# Estimates from a network trained on simulations for real and hypothetical materials (not simulated directly)

formula & method & remark & Φ$_m$,eff [eV] \\
\hline
largely disordered La3Nb on amorphous HfO2 & ML-r2SCAN & a learned potential made the glass; this method failed a lab check & 3.32 \\
Ag$_3$Mo–a-Al$_2$O$_3$ interface & ML-r2SCAN & a learned potential made the glass; this method failed a lab check & 4.10 \\
FeZr–a-ZrO$_2$ interface & ML-r2SCAN & a learned potential made the glass; this method failed a lab check & 3.70 \\
AgTi on amorphous SiO2 & ML-r2SCAN & a learned potential made the glass; this method failed a lab check & 3.86 \\
zirconium trialuminide–a-HfSiO$_4$ interface & ML-r2SCAN & a learned potential made the glass; this method failed a lab check & 3.88 \\
indium–a-Al$_2$O$_3$ interface, interfacial oxygen 4.5 nm⁻² & ML-r2SCAN & a learned potential made the glass; this method failed a lab check & 4.80 \\
Nb3Mn on amorphous Al2O3 & ML-r2SCAN & a learned potential made the glass; this method failed a lab check & 3.85 \\
MoOs–a-ZrO$_2$ interface & ML-r2SCAN & a learned potential made the glass; this method failed a lab check & 4.18 \\